A fitted model's guesses for possibly hypothetical materials

## Ta14.2Sr12.3La7.3Ge2.5O63.7 glass
ML-HSE06 results
remark: a learned potential made the glass
estimated Eg (with band tails): 5.0 eV

## amorphous As85Mg15 oxynitride with 21% N
ML-HSE06 results
remark: a learned potential made the glass
estimated Eg (with band tails): 3.5 eV

## Sr28.6Si11.7Al3O56.6 glass
ML-HSE06 results
remark: a learned potential made the glass
estimated Eg (with band tails): 4.7 eV

## Si–Ta–Al–O–N glass (20.1 at.% Si, 11 at.% Ta, 4.2 at.% Al, 45.9 at.% O and 18.8 at.% N)
ML-HSE06 results
remark: a learned potential made the glass
estimated Eg (with band tails): 3.5 eV

## SiSbSeS glass (atomic ratio Si:Sb:Se:S = 9:45:24:22)
ML-r2SCAN+D3 results
remark: a learned potential made the glass
estimated gap without tail states: 1.4 eV

## Si23.6La6Y3.9Sc1.8O64.7 glass
ML-r²SCAN results
remark: a learned potential made the glass
estimated Eg (with band tails): 4.5 eV

## Mg23.8Si15Al2.9O58.2 glass
ML-r²SCAN results
remark: a learned potential made the glass
estimated Eg (with band tails): 4.1 eV

## amorphous Al43Sr42Si15 oxide
ML-r²SCAN results
remark: a learned potential made the glass
estimated Eg (with band tails): 3.9 eV

## Si–Ta–O–N glass (30.7 at.% Si, 5.4 at.% Ta, 41.5 at.% O and 22.3 at.% N)
ML-HSE06 results
remark: a learned potential made the glass
estimated Eg (with band tails): 3.3 eV

## Si18.4Mg14.1Al6.7O60.9 glass
ML-r²SCAN results
remark: a learned potential made the glass
estimated Eg (with band tails): 4.3 eV

## amorphous La53Se22Y13Al12 oxide
ML-r²SCAN results
remark: a learned potential made the glass
estimated Eg (with band tails): 3.6 eV

## amorphous Sb68Ta16Ti16 oxynitride with 38% N
ML-HSE06 results
remark: a learned potential made the glass
estimated Eg (with band tails): 2.6 eV